Surrogate-model predictions

estimated HSE06 predicts that magnesium at a silicon site paired with a potassium interstitial in 4H-SiC has a pair binding energy (Mg_Si(-2) + K_i(+1) → Mg_Si–K_i(-1)) of 1.4 eV.
surrogate HSE06 predicts that the Na_Hf-Sn_Hf pair in monoclinic HfO2 has a binding energy (positive if they attract) (Na_Hf(-1) + Sn_Hf(0) → Na_Hf–Sn_Hf(-1)) of 0.33 eV.
ML-estimated HSE06 predicts that a vacancy on the silicon site next to a cobalt interstitial in silicon has a stabilization energy of the pair in v_Si(-2) + Co_i(+1) → v_Si–Co_i(-1) of 2.04 eV.